Machine-learning estimates, not calculations

Calculations on Zn diffusing interstitially in monoclinic O2Zr in P21/c, monoclinic (q = +2) with ML-r2SCAN yield a migration barrier of 2.18 eV.

Calculations on Al on Hf's site next to Sr on Hf's site in monoclinic HfO2 in P21/c with ML-HSE06 yield an Eb (neutral defects, isolated defects minus complex) of 1.73 eV.

Calculations on Si diffusing interstitially in wurtzite OZn in P63mc, hexagonal (q = 0) with ML-predicted r2SCAN yield a migration barrier of 0.92 eV.

With surrogate HSE06, we obtain for a P–vacancy defect pair (P_{O}–V_{Zr}) in ordered Hf0.5Zr0.5O2 in Pc, monoclinic (long-range-ordered alloy) an Eb ((P_{O}-V_{Zr})′′′ formed from P_{O}^{•} + V_{Zr}′′′′, isolated defects minus complex) of 2.49 eV.

With ML-predicted HSE06, we obtain for Ta on Al's site next to Ta on Al's site in alpha-Al2O3 in R-3c (remark: shallow levels aren't counted) an E(3+/4+) - E_VBM of 3.56 eV.

Calculations on P diffusing interstitially in zinc-blende TeZn in F-43m, cubic (q = -1) with ML-estimated HSE06 yield a migration barrier of 0.75 eV.

With ML-predicted HSE06, we obtain for a Br–Ga defect pair (Br_{F}–Ga_{Ca}) in fluorite CaF2 (remark: shallow levels aren't counted) an E(3−/2−) - E_VBM of 9.21 eV.

With surrogate r2SCAN, we obtain for vanadium migration by the interstitial mechanism in Cu2O in Pn-3m (cuprite, charge +2) a migration barrier of 0.83 eV.